Task: estimate the ML-r2SCAN result for strontium metavanadate (C222).
Answer: K_0 59 GPa

Q: What does ML-r²SCAN+rVV10 give for orthorhombic SrRuO₃(101) deposited on tetragonal Sr₃Ti₂O₇(001) (remark: this method failed a lab check)?
A: The interface separation energy is 2.75 J/m^2.

Q: What does ML-r²SCAN+rVV10 give for tetragonal In(110) deposited on cubic Cu(100), coincidence cell 4 (remark: this method failed a lab check)?
A: The interface separation energy is 2.18 J/m^2.

Task: estimate the ML-r2SCAN result for largely disordered BeTa/a-HfSiO₄ (remark: a learned potential made the glass).
Answer: unrelaxed work of adhesion 2.87 J/m^2

Task: estimate the ML-r2SCAN result for Sr₂(NO₃)(OH)₃ (P6̄2m).
Answer: shear modulus μ 20.6 GPa

Task: estimate the ML-r2SCAN result for CaY₂TiO₆ (R3).
Answer: static k value 18.8

Q: What does ML-r²SCAN with HSE06's shift give for amorphous Mg₂₁Sb₉S₇₀ (remark: a learned potential made the glass; this method failed a lab check)?
A: The predicted Tauc optical gap is 2.26 eV.

Q: What does ML-r2SCAN give for amorphous SiO₂/HfO₂ with a mixed-oxide dipole layer (50% Te, 50% Mo) (remark: a learned potential made the glass; this method failed a lab check; the HfO2 is largely crystalline)?
A: The ΔV_th is -0.669 V.

Task: estimate the ML-r2SCAN result for SrMg₆Cu₄ (P6̄m2).
Answer: predicted band gap 0.00 eV

Q: What does an ML model of the study of adsorption in HSE06+D4 (starting from r²SCAN's structures) give for a Nb₅Co(112̄) slab (C2/m)?
A: The energy of adsorption of CO from the D4-corrected HSE06 hybrid functional is -3.03 eV.

Q: What does ML-r²SCAN, from the Fermi surface give for Y2Sn3 (I4/mmm)?
A: The ⟨ħω_p⟩ is 4.35 eV.

Task: estimate the ML-r2SCAN result for La2Be30Si3 (P-6).
Answer: E_f -0.07 eV per atom